- Ba5Li3Ga9W2N18 in P2/m: ML-r2SCAN meta-GGA me* 1.6 m_0